Estimates for ideal, clean interfaces

cubic ZrMo2(100)/cubic ScPt3(110) interface
functional: estimated r²SCAN+rVV10
W_sep: 5.36 J/m2

tetragonal InGaP2(112) [zincblende (110)]/cubic NaBr(110) interface
functional: estimated r²SCAN+rVV10
W_sep: 0.64 J/m2